Actually the ML-estimated κ_L of intermetallic FeNbCu2 is 6.0 W m⁻¹ K⁻¹.

The reference value for the ML-estimated band gap of Ga0.9Hg0.1Sb0.52Te0.48 is 0.9 electron volts.